{"formula": "monolayer GaTe on As(01-12)", "xc": "ML-r2SCAN+rVV10 with HSE06 band edges", "remark": "this method failed a lab check", "barrier height Φ_Bn [eV]": 0.82}
{"formula": "La9Mg9Ir4Pt4(111) surface", "sg": "I-43m", "xc": "ML-DFT (r2SCAN)", "specific surface energy [J/m2]": 0.97}
{"formula": "TiAs12O20", "sg": "I23", "xc": "ML-DFT (r2SCAN)", "electron band mass [m₀]": 2.04}
{"formula": "a-Al2O3 covered by crystalline Ti3TaC4, with 4.5 O/nm² at the interface", "xc": "ML-DFT (r2SCAN)", "remark": "a learned potential made the glass", "work of adhesion W_ad for rigid separation [J/m2]": 2.59}
{"formula": "Al0.125Ga0.875As0.5625Sb0.4375/AlAs0.25P0.75 heterostructure, pseudomorphic on In0.25Ga0.75As(001)", "xc": "ML-HSE06+SOC", "remark": "this method failed a lab check", "valence band discontinuity ΔE_v (positive if higher in the first layer) [eV]": 1.12}
{"formula": "Lu3AlO6", "sg": "Cmc21", "xc": "ML-DD-r2SCANH with spin-orbit coupling", "estimated bandgap [eV]": 7.11}
{"formula": "ScAl2Sb3", "sg": "Cc", "xc": "ML-r2SCANh", "remark": "without LO-TO splitting", "maximum zone-center phonon frequency (no LO-TO splitting) [cm⁻¹]": 317}
{"formula": "Cs2TiSe4", "sg": "C2/m", "xc": "ML-r2SCAN+rVV10 and PBEsol+U", "static dielectric constant ε_0": 8.3}
{"formula": "In0.4375Al0.5625As/Al0.75Ga0.25As0.25Sb0.75 on In0.125Al0.875Sb(001)", "xc": "ML-HSE06+SOC", "remark": "this method failed a lab check", "conduction band discontinuity ΔE_c (positive if higher in the second layer) [eV]": 0.60}
{"formula": "Tl2YNpSe4", "sg": "P2/m", "xc": "ML-DFT (r2SCAN)", "high-frequency dielectric constant ε_∞": 7.90}
{"formula": "YNb2O5N", "sg": "P1", "xc": "ML-DFT (r2SCAN)", "remark": "without LO-TO splitting", "maximum zone-center phonon frequency (no LO-TO splitting) [cm⁻¹]": 894}
{"formula": "KTeS2", "sg": "R-3m", "xc": "ML-DFT (r2SCAN)", "estimated bandgap [eV]": 0.00}
{"formula": "Ga(BH3)2Br3", "sg": "C2/m", "xc": "ML-hybrid DFT (HSE06)", "estimated bandgap [eV]": 4.69}
{"formula": "RbLiP2O6", "sg": "Fdd2", "xc": "ML-hybrid DFT (HSE06)", "estimated bandgap [eV]": 7.28}
{"formula": "SnO(TeO4)", "sg": "Pnma", "case": "(011) face", "xc": "ML-DFT (r2SCAN)", "ionisation energy [eV]": 7.77}
{"formula": "W(110) on top of SrHfO3(001)", "xc": "ML-r2SCAN+rVV10 with HSE06 band edges", "barrier height Φ_Bn [eV]": 1.54}